According to ML-DFT-r2SCAN, rhombohedral Ca3Sc2Si3PNO13 (R3c, No. 161) has a compression modulus of 127 GPa.